Surrogate-model predictions

ML-estimated HSE06 gives interstitial Be paired with a Co_i interstitial in 4H-SiC in P63mc an association energy for Be_i(+2) + Co_i(+1) → Be_i–Co_i(+3) of -0.67 eV.